Learned estimates of DFT results for known or invented materials:

AgH10C12N5 (F-43m), temperature: 300 by ML-r²SCAN => isotope-pure κph at room temperature, averaged over directions (BTE, r2SCAN) 1.0 W m-1 K-1
Er3GaS6 (Cmc21), at 300 K by ML-r²SCAN+rVV10 => κL (isotopically pure) 4 W m-1 K-1
Cl7Cu2K2 (P-1), calculated at 300 K by ML-r²SCAN+rVV10 => κL (isotopically pure) 0.6 W m-1 K-1
BiSeSi (P-1) by ML-r²SCAN+rVV10 => isotope-pure κph at room temperature, averaged over directions (BTE, r2SCAN) 2.2 W m-1 K-1